The numbers that follow are not calculations or measurements: all are machine-learned estimates of what the specified method would give. Some random noise has been added.

Question: For the vacancy-centred BiSiV cluster in Ge (Fd-3m) (remark: all defects neutral), what is the total binding energy in surrogate HSE06? Answer: 1.7 eV.
Method: surrogate HSE06; property: pair binding energy (energy of the isolated neutral defects minus that of the neutral pair); structure: the 1NN complex of the Zr interstitial with substitutional Bi on the Si site in Si; value: 0.3 eV.
The surrogate r2SCAN prediction for the relaxed work of adhesion of an overlayer of Ag(111) on rock salt-type VN(001) with 4.8e14 Mg atoms per square centimetre at the buried interface (remark: not checked against measurements) is 1.1 J/m2.
The value we adopt for the surrogate HSE06 binding energy (energy released when two neutral defects form a neutral pair) of substitutional As on the Ge site and Cu substituting for Ge side by side in Ge is 1.5 eV.
Modelling In on the Si sublattice at the buried interface of Nb3Sn (relaxed from COD 1523423)-covered Si(110) (remark: an idealized interface) with surrogate r2SCAN, one finds that the best-site segregation energy is about -1.54 eV.
System: Ru(0001)/corundum-type In2O3(0001) with 12.7 atoms/nm² of O between film and substrate (remark: this method failed a lab check: a work of adhesion's change between two substrates); functional: surrogate r2SCAN+rVV10; relaxed separation energy per unit area: 0.82 J/m2.
In surrogate HSE06, the pairing energy (isolated neutral defects minus neutral pair, positive if bound) associated with Sc substituting for Al as a nearest neighbour of the Mo-on-Al substitution in rhombohedral LaAlO3 is about 0.5 eV.
The surrogate r2SCAN functional places the relaxed work of adhesion for a film of TiAl(101) on YF3(010) (β-YF3 structure) with 9.0 atoms/nm² of Ti at the interface (remark: not checked against measurements) at about 0.8 J/m².
The surrogate HSE06 number for the binding energy (neutral pair relative to its separate neutral parts, positive if bound) of a complex of an extra Ru atom between lattice sites and the F_i defect at nearest-neighbour separation in BN (F-43m) is 4.7 eV.
For the pair binding energy (energy of the isolated neutral defects minus that of the neutral pair) for the Co_i defect with the Si-on-Te substitution as its nearest neighbour in zinc-blende CdTe, the surrogate HSE06 value is about 2.4 eV.
In surrogate HSE06, the pair binding energy (energy of the isolated neutral defects minus that of the neutral pair) associated with the nearest-neighbour configuration of the Si_O substitutional defect and an interstitial Ti atom in wurtzite ZnO is 3.15 eV.
Applied to the interface between Ag(111) and delafossite-type PtCoO2(01-12) containing Cr at an areal density of 10.4 nm^-2 (remark: not checked against measurements), surrogate r2SCAN gives the relaxed interfacial work of separation as 1.97 J/m2.
For a system consisting of the C-on-N substitution directly beside a single As atom replacing N in Si3N4, the surrogate HSE06 binding energy (energy released when two neutral defects form a neutral pair) is about 1.3 eV.
